{"compound": "MgPd4Pt", "space_group": "Cmmm, orthorhombic", "method": "ML-r2SCAN", "colour CIELAB (L*)": 85.4}
{"compound": "SrBaSi3", "space_group": "I4mm, tetragonal", "method": "ML-r2SCAN", "colour CIELAB (L*)": 67.2}
{"compound": "Hf2TiC3", "space_group": "P-3m1", "method": "ML-r2SCAN", "colour CIELAB (L*)": 71.9}
{"compound": "Dy5ScV2Ga4", "space_group": "P1", "method": "ML-r2SCAN", "colour CIELAB (L*)": 76.5}
{"compound": "PdPt3Pb4", "space_group": "P-62m, hexagonal", "method": "ML-r2SCAN", "colour CIELAB (L*)": 81.7}
{"compound": "La3Mg3Mn3V10Ge6P6", "space_group": "Cm, monoclinic", "method": "ML-r2SCAN", "colour CIELAB (L*)": 74.8}
{"compound": "Ba6Mg3Al18ZnGa2", "space_group": "Amm2", "method": "ML-r2SCAN", "colour CIELAB (L*)": 83.5}
{"compound": "Zn2PdAu6", "space_group": "P-3m1, trigonal", "method": "ML-r2SCAN", "colour CIELAB (L*)": 84.7}
{"compound": "AuMo6Se8", "space_group": "R-3", "method": "ML-r2SCAN", "colour CIELAB (L*)": 70.8}
{"compound": "FeCaIn2", "space_group": "Pmc21, orthorhombic", "method": "ML-r2SCAN", "colour CIELAB (L*)": 79.3}
{"compound": "Ba8PPdAu", "space_group": "P2/m", "method": "ML-r2SCAN+rVV10", "colour CIELAB (L*)": 68.0}
{"compound": "YAl2", "space_group": "Fd-3m", "method": "ML-r2SCAN", "colour CIELAB (L*)": 83.3}